Estimated by a model fitted to DFT

## CrSi2-type TaGe2(10-11)/face-centered cubic Al(111) junction
ML-r2SCAN+rVV10 results
work of separation per unit area: 2.3 J/m2

## NiAl(110)/tetragonal zirconia-structured HfO2(101)
ML-r2SCAN+rVV10 results
remark: this method failed a lab check: a work of adhesion's change between two substrates
interface separation energy: 0.9 J/m2

## Cmce CoGe2(110) on Cmcm ScGe(010)
ML-r2SCAN+rVV10 results
work of separation per unit area: 2.5 J/m2

## hexagonal V2AlC(0001)/orthorhombic BaSiN2(010) junction
ML-r2SCAN+rVV10 results
remark: this method failed a lab check: work of separation
work of separation per unit area: 0.7 J/m2

## MAX-phase Zr2InN(0001)/hexagonal Tc(10-11) junction
ML-r2SCAN+rVV10 results
work of separation per unit area: 5 J/m2

## P63/mcm Nb5N6(0001) on I4/mcm Zr2Ni(110)
ML-r2SCAN+rVV10 results
work of separation per unit area: 5 J/m2

## cubic CdS(100)/cubic PbSe(100) junction
ML-r2SCAN+rVV10 results
work of separation per unit area: 0.6 J/m2

## cubic Fe4N(100)/hexagonal ZnO(11-20) junction
ML-r2SCAN+rVV10 results
remark: this method failed a lab check: work of separation
work of separation per unit area: 2.4 J/m2

## antifluorite Rh2P(100)/cubic SrSe(100) junction
ML-r2SCAN+rVV10 results
remark: this method failed a lab check: work of separation
work of separation per unit area: 1.7 J/m2

## Sr(001)/ScB2(10−11)
ML-r2SCAN+rVV10 results
remark: this method has passed no lab check, and failed one on pairs that react
interface separation energy: 1.6 J/m2

## D03 LaMg3(111)/hexagonal WSe2(0001) junction
ML-r2SCAN+rVV10 results
remark: this method failed a lab check: work of separation
work of separation per unit area: 0.9 J/m2

## Zr(0001)/SrO(001)
ML-r2SCAN+rVV10 results
remark: this method failed a lab check: a work of adhesion's change between two substrates
interface separation energy: 1.4 J/m2